Surrogate-model predictions for possibly hypothetical materials:

## glassy Si35.2Al4.4O27.2N33.2
ML-DFT (r2SCAN) results
remark: a learned potential made the glass
DC dielectric constant: 6.90

## glassy S-Ge-Se (30 at.% Ge and 29 at.% Se, balance S)
ML-DFT (r2SCAN) results
remark: a learned potential made the glass
DC dielectric constant: 6.46

## glassy Si25.2Sr14.7Al2.1O37.1N20.9
ML-DFT (r2SCAN) results
remark: a learned potential made the glass
DC dielectric constant: 9.6

## amorphous La89Y11 oxide
ML-DFT (r2SCAN) results
remark: a learned potential made the glass
DC dielectric constant: 25.6

## glassy boron hafnium silicon oxide (B0.47Hf0.34Si0.19O1.765)
ML-DFT (r2SCAN) results
remark: a learned potential made the glass
DC dielectric constant: 7.7

## amorphous Sn37Zn31In23Si9 oxide
ML-DFT (r2SCAN) results
remark: a learned potential made the glass
DC dielectric constant: 13.9

## glassy tantalum germanium oxide (Ta0.72Ge0.28O2.36)
ML-DFT (r2SCAN) results
remark: a learned potential made the glass
DC dielectric constant: 14.4

## glassy Se-La-As (21 at.% La and 15 at.% As, balance Se)
ML-DFT (r2SCAN) results
remark: a learned potential made the glass
DC dielectric constant: 19.2

## glassy Ge-Te-Si-Sb (30 at.% Te, 20 at.% Si and 8 at.% Sb, balance Ge)
ML-DFT (r2SCAN) results
remark: a learned potential made the glass
DC dielectric constant: 22.0

## glassy zinc silicon zirconium oxide (Zn0.59Si0.34Zr0.07O1.41)
ML-DFT (r2SCAN) results
remark: a learned potential made the glass
DC dielectric constant: 9.8

## amorphous Al46Si19Hf18Cu17 oxide
ML-DFT (r2SCAN) results
remark: a learned potential made the glass
DC dielectric constant: 9.8

## glassy Si32.8Al3.2O51.2N12.8
ML-DFT (r2SCAN) results
remark: a learned potential made the glass
DC dielectric constant: 4.89

## glassy Ti30Al10O30N30
ML-DFT (r2SCAN) results
remark: a learned potential made the glass
DC dielectric constant: 28.5

## glassy aluminum titanium zirconium oxide (Al0.45Ti0.39Zr0.16O1.775)
ML-DFT (r2SCAN) results
remark: a learned potential made the glass
DC dielectric constant: 17.9

## glassy silicon potassium hafnium oxide (Si0.46K0.46Hf0.08O1.31)
ML-DFT (r2SCAN) results
remark: a learned potential made the glass
DC dielectric constant: 7.03

## glassy Mg29.5B18.9O39.2N12.4
ML-DFT (r2SCAN) results
remark: a learned potential made the glass
DC dielectric constant: 8.4

## amorphous Mo45Al31Sc24 oxynitride with 29% N
ML-DFT (r2SCAN) results
remark: a learned potential made the glass
DC dielectric constant: 17.8

## glassy Si10.7Hf9.7Al8P6.2O59.5N5.9
ML-DFT (r2SCAN) results
remark: a learned potential made the glass
DC dielectric constant: 8.1

## glassy Zr2SiSe7
ML-DFT (r2SCAN) results
remark: a learned potential made the glass
DC dielectric constant: 11.9

## amorphous Mg27Zr27Ir25Hf21 oxide
ML-DFT (r2SCAN) results
remark: a learned potential made the glass
DC dielectric constant: 18.0

## amorphous Y78Bi22 oxide
ML-DFT (r2SCAN) results
remark: a learned potential made the glass
DC dielectric constant: 20.2

## glassy Ta31.6O47.2N21.2
ML-DFT (r2SCAN) results
remark: a learned potential made the glass
DC dielectric constant: 23.9

## glassy yttrium zinc oxide (Y0.64Zn0.36O1.32)
ML-DFT (r2SCAN) results
remark: a learned potential made the glass
DC dielectric constant: 17.2

## glassy gallium titanium silicon oxide (Ga0.4Ti0.3Si0.3O1.8)
ML-DFT (r2SCAN) results
remark: a learned potential made the glass
DC dielectric constant: 10.3

## amorphous Si60Zn30Zr10 oxynitride with 48% N
ML-DFT (r2SCAN) results
remark: a learned potential made the glass
DC dielectric constant: 10.2

## amorphous Ti78Si16K6 oxide
ML-DFT (r2SCAN) results
remark: a learned potential made the glass
DC dielectric constant: 20.7

## glassy IGZO (In:Ga:Zn = 51:33:16)
ML-DFT (r2SCAN) results
remark: a learned potential made the glass
DC dielectric constant: 14.3

## amorphous Hf89Sc11 oxynitride with 24% N
ML-DFT (r2SCAN) results
remark: a learned potential made the glass
DC dielectric constant: 22.3

## glassy Sr-Te-O (cation ratio Sr:Te = 89:11)
ML-DFT (r2SCAN) results
remark: a learned potential made the glass
DC dielectric constant: 13.8

## glassy (Te0.35Zr0.34Si0.31)O2
ML-DFT (r2SCAN) results
remark: a learned potential made the glass
DC dielectric constant: 12.6

## glassy aluminum strontium zirconium oxide (Al0.72Sr0.18Zr0.1O1.46)
ML-DFT (r2SCAN) results
remark: a learned potential made the glass
DC dielectric constant: 10.3

## glassy Se-Ga-Si (36 at.% Ga and 19 at.% Si, balance Se)
ML-DFT (r2SCAN) results
remark: a learned potential made the glass
DC dielectric constant: 12.3